| Formula | Symmetry | Theory | Predicted energy band gap [eV] |
|---|---|---|---|
| RbSn₂Nb₃O₁₀ | P4/mmm, tetragonal | ML-HSE06 | 1.72 |
| NaTl2TaO4 | Pmn21 | ML-HSE06 | 3.06 |
| Ba₃SnTe₅ | I4̄m2, tetragonal | ML-HSE06 | 0.82 |
| C₈H₁₄N₂O₉Ba | C2/c, monoclinic | ML-HSE06 | 6.02 |